{"formula": "Sr(001)/wurtzite-type BeO(11−20)", "xc": "ML-r2SCAN+rVV10", "remark": "this method failed a lab check", "adhesion energy Wad (capped at twice the metal's surface energy) [J m-2]": 0.457}
{"formula": "tetragonal Sn2NiRh4Co", "sg": "P4/mmm", "xc": "ML-r2SCAN meta-GGA", "ε″ (interband, 0.75 eV)": 34.0}